silver chromium fluoride (Ag3CrF6) (#14), (100) surface plane
functional: ML-r²SCAN
surface energy: 0.4 J/m²

silver calcium tin sulfide (Ag2CaSnS4) (#31)
functional: ML-r²SCAN+rVV10
static permittivity: 8

lithium strontium gallium nitride (LiSr3Ga2N) (#227)
functional: ML-r²SCAN
bulk modulus: 40 GPa

Ti2Ga5Ge (P-4m2)
functional: ML-r²SCAN
plasma frequency: 4.2 eV

CaTi2CN2 (P-3m1), (01-13) surface
functional: ML-r²SCAN
work function: 2.7 eV

MnO2 (manganese dioxide) (#136), temperature: 300
functional: ML-r²SCAN
mean lattice thermal conductivity with one isotope of each element at 300 K by the Boltzmann equation in r2SCAN: 64 W/(m K)

Mg0.7Ga0.3O1.15 on GaN
functional: ML-r²SCAN with hybrid band edges
remark: a learned potential made the glass; this method failed a lab check
electron barrier: 0.7 eV

potassium mercury arsenide (K4HgAs2) (#166)
functional: ML-r²SCAN
predicted band gap: 1.0 eV

Gd2Ti4O11 (C2/c), F on O's site, in the growth that favours it most
functional: ML-r²SCAN with HSE06 band edges
remark: further charges may be stable
formation energy with Fermi level in mid gap: -1.0 eV

In0.6875Al0.3125P/AlAs, (001) orientation, at the in-plane lattice constant of Si0.375Ge0.625
functional: ML-HSE06 + spin-orbit coupling
remark: this method failed a lab check
hole barrier from the first layer into the second: 0.0 eV

amorphous Zn0.48Mg0.21Si0.18Sn0.13Ox
functional: ML-r²SCAN
remark: a learned potential made the glass
static dielectric constant: 11

magnesium indium phosphide (Mg3InP3) (#62)
functional: ML-r²SCAN
predicted band gap: 1.4 eV

β-Al1.5Ga0.5O3/β-In0.5Ga1.5O3, (−201) orientation, at the in-plane lattice constant of β-Al0.75Ga1.25O3
functional: an ML model of a dielectric-dependent hybrid + spin-orbit coupling
remark: this method failed a lab check
electron barrier from the first layer into the second: -1.5 eV

amorphous SiO2/HfO2 with an oxide layer of 50% Ag and 50% La, at 3.6×10¹⁴ cations/cm²
functional: ML-r²SCAN
remark: a learned potential made the glass; this method failed a lab check; the HfO2 is largely crystalline
threshold shift: -0.87 V

half-Heusler TbPtSb, C_Sb
functional: ML-HSE06
remark: further charges may be stable; 4f levels left out
transition level above valence band (0/-1): 0.0 eV

film of NiAl(110) on SrHfO3(001)
functional: ML-r²SCAN+rVV10 with HSE06 band edges
electron barrier: 1.9 eV

HfZrTe2H4 (#43)
functional: ML-r²SCAN
hole mass: 0.3 m_e

manganese aluminum vanadium oxide (Mn2AlVO6) (#146)
functional: ML-r²SCAN+U and HSE06
static permittivity: 26

AlAs/In0.3125Al0.6875As0.3125P0.6875, (001) orientation, at the in-plane lattice constant of GaAs
functional: ML-HSE06 + spin-orbit coupling
remark: this method failed a lab check
hole barrier from the first layer into the second: 0.1 eV

Fm-3m KCl(100) on Fm-3m TiN(100)
functional: ML-r²SCAN+rVV10
remark: this method failed a lab check
work of separation: 0.4 J/m²

NbP(101) [I41md] deposited on BaSnF6(10-10) [R-3], fit 4
functional: ML-r²SCAN+rVV10 with HSE06 band edges
remark: this method failed a lab check
electron barrier: 1.0 eV

potassium calcium oxide (K2Ca2O3) (#199), (100) surface plane
functional: ML-r²SCAN
surface energy: 0.6 J/m²

Ag6SnWSe8 (F-43m), (110) surface, from the bulk band edges
functional: ML-r²SCAN
ionization potential: 5.2 eV

In7GaB2Ir4C4 (P3m1)
functional: ML-r²SCAN
shear modulus: 57 GPa

amorphous Se0.43Ge0.4Si0.17
functional: an ML model of a learned potential
density: 4.1 g/cm³

Ca-Pd-Cu compound Ca2PdCu2 (#71)
functional: ML-r²SCAN
predicted band gap: 0.0 eV

amorphous yttrium bismuth oxide (Bi/(Y+Bi) = 0.12)
functional: ML-r²SCAN+rVV10
remark: a learned potential made the glass
formation energy: -3.5 eV/atom

Fe2S3 (ferric sulfide) (#206)
functional: ML-r²SCAN+U
remark: without LO-TO splitting
top optical phonon: 365 cm⁻¹

calcium cobalt germanide (CaCo2Ge) (#225), (221) surface plane
functional: ML-r²SCAN
adsorption energy of C by r2SCAN: 1.7 eV

Y4Fe2O9 (Pbcn)
functional: ML-r²SCAN
static permittivity: 17

Fm-3m HfN(100) on Fm-3m RbF(100)
functional: ML-r²SCAN+rVV10 with HSE06 band edges
remark: this method failed a lab check
electron barrier: 0.1 eV

rubidium bismuth telluride (Rb3BiTe3) (#198), at 300 K
functional: ML-r²SCAN+rVV10
isotopically pure lattice thermal conductivity: 0.27 W/(m K)